Surrogate-model predictions

Compound & Theory & Remark & Work of separation [J/m²] \\
\hline
RuAl(100) [Pm3̄m] covered by Bi(0001) [R3̄m] & ML-predicted r2SCAN+rVV10 & - & 2.8 \\
ScPtSb(100) [F4̄3m] covered by Ta(100) [Im3̄m] & ML-predicted r2SCAN+rVV10 & this method failed a lab check: work of separation & 2.9 \\
CaMg₂N₂(0001) [P3̄m1] covered by TaSe₃(101̄) [P2₁/m] & ML-predicted r2SCAN+rVV10 & this method failed a lab check: work of separation & 0.5 \\
BaPbO₃(110) [Imma] covered by Bi₂Ru₂O₇(111) [Fd3̄m] & ML-predicted r2SCAN+rVV10 & this method failed a lab check: work of separation & 1.7 \\
SrF₂(111) [Fm3̄m] covered by Nb₅Te₄(100) [I4/m] & ML-predicted r2SCAN+rVV10 & this method failed a lab check: work of separation & 0.2 \\
TiAl(101)–TiAl-terminated Ti₃AlC(111) interface & ML-predicted r2SCAN+rVV10 & this method has passed no lab check, and failed one on pairs that react & 4 \\
W(110) [Pm3̄n] covered by SrMg(110) [Pm3̄m] & ML-predicted r2SCAN+rVV10 & - & 2.5 \\
Nb₃Se₄(101̄0) [P6₃/m] covered by SrAg₅(112̄1) [P6/mmm] & ML-predicted r2SCAN+rVV10 & - & 1.2 \\
CuGaS₂(110) [I4̄2d] covered by K(110) [Im3̄m] & ML-predicted r2SCAN+rVV10 & this method failed a lab check: work of separation & 1.4 \\
Cu₃Au(111) [Pm3̄m] covered by Yb(100) [Fm3̄m] & ML-predicted r2SCAN+rVV10 & - & 2.5 \\
CaMg₂Bi₂(0001) [P3̄m1] covered by ZrAl₃(001) [I4/mmm] & ML-predicted r2SCAN+rVV10 & this method failed a lab check: work of separation & 1.2 \\
CuBr(100) [F4̄3m] covered by Rb₂S(110) [Fm3̄m] & ML-predicted r2SCAN+rVV10 & - & 0.7 \\
AuSn₄(010) [Ccce] covered by LaMg₃(111) [Fm3̄m] & ML-predicted r2SCAN+rVV10 & - & 2.1 \\
LaCu₂(101̄1) [P6/mmm] covered by NiAl(110) [Pm3̄m] & ML-predicted r2SCAN+rVV10 & - & 2.5 \\
Sb₂Se₃(100) [Pnma] covered by SrCuAs(101̄0) [P6₃/mmc] & ML-predicted r2SCAN+rVV10 & - & 0.6 \\
Fm-3m Cu(111) on F-43m CdSe(110) & ML-predicted r2SCAN+rVV10 & this method failed a lab check: work of separation & 1.2 \\
Th(100) [Fm3̄m] covered by CaTi₂O₄(001) [Cmcm] & ML-predicted r2SCAN+rVV10 & - & 1.7 \\
Fm-3m Rh(111) on I4/mcm Cr5B3(001) & ML-predicted r2SCAN+rVV10 & - & 6.2 \\
Ca(001) on LaAlO3(10−10) (rhombohedral perovskite structure) & ML-predicted r2SCAN+rVV10 & this method failed a lab check: a work of adhesion's change between two substrates & 1.1 \\
AgMg(110) on LiF(110) (rock salt structure) & ML-predicted r2SCAN+rVV10 & this method failed a lab check: a work of adhesion's change between two substrates & 0.7 \\
C2/c LaNbO4(110) on P-3m1 TiS2(0001) & ML-predicted r2SCAN+rVV10 & - & 0.5 \\
CuZn(110)–ZrSi(210) interface & ML-predicted r2SCAN+rVV10 & this method has passed no lab check, and failed one on pairs that react & 2.6 \\
HoTe(100) [Fm3̄m] covered by Nb₃Al₂C(100) [P4₁32] & ML-predicted r2SCAN+rVV10 & - & 1.9 \\
Im-3m Na(100) on R-3m KTbS2(10-14) & ML-predicted r2SCAN+rVV10 & this method failed a lab check: work of separation & 0.6 \\